Properties predicted by machine learning for known or invented materials (not simulated directly)

Ca3Ga2Te6Mo4 in Pnma
functional: ML-r2SCAN+rVV10
hole effective mass m_p*: 1.00 m₀

orthorhombic Ba2ZnAs2(010) with a cubic SrO(100) overlayer
functional: ML-r2SCAN+rVV10 with HSE06 band edges
valence band lineup (film measured from the substrate): -2.56 eV

amorphous Ge37As11Sb9Se43
functional: ML-DFT-HSE06
remark: a learned potential made the glass
predicted band gap (tail states excluded): 1.67 eV

Cs4OsO6 in R-3c, (10-14) face, from the bulk band edges
functional: ML-DFT-HSE06
ionization potential (IP): 4.15 eV

In(101) on top of SnO2(101)
functional: ML-r2SCAN+rVV10 with HSE06 band edges
n-type Schottky barrier: -0.29 eV

ordered Sn0.75Ge0.25Te in R3m, (11-20) face, from the bulk band edges
functional: ML-DFT-HSE06
ionization potential (IP): 4.19 eV

Y2AgCu3Si4 in I4/mmm
functional: ML-DFT-r2SCAN
modulus of rigidity: 66 GPa

Ag2CuTaS4 in Pmn21
functional: ML-DFT-HSE06
predicted band gap: 2.22 eV

Na5Zr3Se8 in R-3m
functional: ML-DFT-r2SCAN
bulk modulus B_0: 45.0 GPa

Hf3Ru3ZnSb2 in P-62m, (20-21) face
functional: ML-BEEF-vdW, on RPBE's structures
O adsorption energy (BEEF-vdW): -2.20 eV

GdZr6TaO16 in P1
functional: ML-DFT-r2SCAN
static dielectric constant ε_0: 23.6

Si-S glass (17 at.% S, balance Si)
functional: ML-r2SCAN+rVV10
remark: a learned potential made the glass
formation energy: 0.01 eV per atom

TlAgAs3 in Pm
functional: ML-PBEsol+U
remark: without LO-TO splitting
highest optical phonon frequency at Γ: 248 cm-1

Ti3C2Cl2/Bi2Se3 monolayer contact
functional: ML-r2SCAN+rVV10 with HSE06 band edges
remark: this method failed a lab check
n-type Schottky barrier: -0.62 eV

LiAl3ON3H in C2/m
functional: ML-DFT-r2SCAN
modulus of rigidity: 49 GPa

VCo2 in P4/nbm
functional: ML-DFT-r2SCAN
predicted band gap: 0.00 eV

YPCl6 in R-3
functional: ML-DFT-HSE06
predicted band gap: 4.13 eV

Ra3InMoIrO9 in P6_3mc
functional: ML-DFT-HSE06
ε_inf: 5.07

LiMg2Bi in Fm-3m, (331) face
functional: ML-DFT-r2SCAN
work function: 3.45 eV

RbPt3Ag5Al in Pmmn
functional: ML-DFT-HSE06
predicted band gap: 0.00 eV

Ag3Lu on amorphous ZrO2 with 4.5 O/nm² between them
functional: ML-DFT-r2SCAN
remark: a learned potential made the glass; this method failed a lab check
WF_eff: 3.99 eV

Na2ZnCl2F2 in I4/mmm
functional: ML-DFT-HSE06
predicted band gap: 5.85 eV

SnPtO3 in Pnma, nitrogen atom occupying an oxygen lattice site (N_O)
functional: ML-DFT-HSE06
remark: further charges may be stable
acceptor ionization energy (-/0): 0.65 eV

In0.625Al0.375As/ZnSe0.4375Te0.5625 on InP(001)
functional: ML-HSE06 + SOC
remark: this method failed a lab check
conduction band lineup (second layer measured from the first layer): 0.59 eV

YGa2/BP(110) Schottky junction
functional: ML-r2SCAN with HSE06 band edges
remark: this method failed a lab check
n-type Schottky barrier: 1.37 eV

amorphous Zr49La32Ta19 oxide
functional: ML-r2SCAN+rVV10
remark: a learned potential made the glass
formation energy: -3.61 eV per atom

ZrIn2 in Cmmm, (010) face
functional: ML-DFT-r2SCAN
r²SCAN ΔE_ads(H): -0.16 eV

NiTe2/ZrNCl monolayer contact
functional: ML-r2SCAN+rVV10 with HSE06 band edges
remark: this method failed a lab check
n-type Schottky barrier: 0.25 eV

RbNpF5 in C2/c
functional: ML-r2SCAN and HSE06
ε_inf: 2.11

cubic LiBr(110)/cubic BaSnO3(110)
functional: ML-r2SCAN+rVV10
remark: this method failed a lab check
ideal work of separation (W_sep): 1.12 J/m^2

HfMnO4 in P21/m
functional: ML-r2SCAN+rVV10
ΔE_f: -2.88 eV per atom

cubic MgAg(111)/rhombohedral Y2C(0001), coincidence cell 2
functional: ML-r2SCAN+rVV10
remark: this method failed a lab check
ideal work of separation (W_sep): 2.23 J/m^2